Estimates, from a fitted model

compound | ML-estimated formation enthalpy [eV/at.]
Li₂HfO₃, -3.1
HfBe₂Sn, -0.30
Si₃Al₄, -0.04
K₅TlWO₇, -1.9
K₂W₃O₁₀, -2.3
Ag2LiO4, -0.54
Ag₂BeF₇Rh, -2.0
Sr₅Yb₆Cu₄O₁₈, -2.9
Sm₃YSb₃P, -1.4
monoclinic Rb₃Te₂Ag [P2₁/c], -1.0
Sr₀.₁₅Cd₀.₈₅Se, -0.9
Sn₂SeI₂, -0.43
Sm₃RhO₆, -3.1
monoclinic NbOF₃ [C2/m], -3.1
tetragonal NdTeF [P4/nmm], -2.9
NdTe5, -0.73
Au₂Sb, -0.02
TbBi₆IO₁₀, -1.6
SrNi₂, -0.09
Mg₁₇In₁₂, -0.13
HoB₆, -0.44
BaLuB₄IO₈, -2.9
NaLaCl4 [P-6], -2.6
CaCd₂I₆, -1.1
INO, 0.24
ordered Al₀.₅In₀.₅AgF₄, -2.6
hexagonal LaAl₀.₁Ni₄.₉ [P6/mmm], -0.27
SbO, -1.2
AuSe2, -0.05
CuFe2, 0.09
NiH₂, 0.01
InCo, -0.03